Learned estimates of DFT results

ML-DFT-HSE06 gives a Co-on-Sn substitution in beta-NaFeO2-type MgSnN2 (remark: further charges may be stable) an acceptor ionization energy (0/-) of 1.3 eV.
ML-HSE06 + spin-orbit coupling predicts that the In0.9375Ga0.0625As0.9375Sb0.0625/AlxGa1−xSb (x = 0.0625) heterojunction (substrate: AlAs0.25Sb0.75(001)) (remark: this method failed a lab check) has an electron barrier from In0.9375Ga0.0625As0.9375Sb0.0625 into Al0.0625Ga0.9375Sb of 1.0 eV.
ML-r²SCAN+rVV10 predicts that amorphous InTiOxNy (In:Ti = 56:44, O:N = 65:35) (remark: a learned potential made the glass) has a formation energy of -2.0 eV per atom.
ML-r²SCAN with HSE06 band edges gives interstitial Ga in Ga2TiO5 (space group Cmcm) (in the growth that favours it most) (remark: further charges may be stable) a formation energy ΔE_f with the Fermi level at the center of the bandgap of -1.3 eV.
ML-r²SCAN+rVV10 with HSE06 band edges gives Pnma PdSi(111) on P42/mnm Bi2MgO6(101) (remark: this method failed a lab check) an E_c − E_F at the interface of -1.0 eV.
ML-DD-RSH-CAM gives Si on As's site in MgAs4 (space group P41212) (remark: further charges may be stable) an acceptor ionization energy (0/-) of 0.2 eV.
ML-r²SCAN+rVV10 predicts that Rb8Mg4Si3SnTe16 (space group Pc) has a valence-band hole effective mass of 1.8 m_e.
ML-DFT-r2SCAN gives Fe2In6Al (space group C2/m) a heat of formation of 0.1 eV per atom.
ML-DFT-r2SCAN gives Al4CuSn2PSe3 (space group P3m1) a clamped-ion permittivity ε_∞ computed with the r2SCAN functional of 9.
ML-r²SCAN+rVV10 with HSE06 band edges gives a PrH2(110) (Fm-3m) contact to BaAl2Te4(100) (P4/nbm) (remark: this method failed a lab check; 4f levels left out) an E_c − E_F at the interface of -0.1 eV.
ML-r²SCAN+rVV10 predicts that the (0001) surface of NbTe2 (space group P63/mmc) has a surface energy of 0.2 J/m2.
ML-r²SCAN+rVV10 with HSE06 band edges predicts that the Pt(111)/CaF2(110) interface has an E_c − E_F at the interface of 5.6 eV.